Predictions of a model fitted to DFT for known or invented materials (not first-principles results)

With ML-DFT (r2SCAN), we obtain for a dilute Al dopant in metallic lead [Fd-3m, No. 227] a dissolution energy from the elemental solute of 0.5 eV.
With ML-DFT (r2SCAN), we obtain for a dilute Rh dopant in elemental silver [P6_3/mmc, No. 194] a dissolution energy from the elemental solute of 0.8 eV.